| Compound | Symmetry | Method | Shear wave velocity [km s⁻¹] |
|---|---|---|---|
| V2SmTe4 | Cm, #8 | ML-DFT-r2SCAN | 2.0 |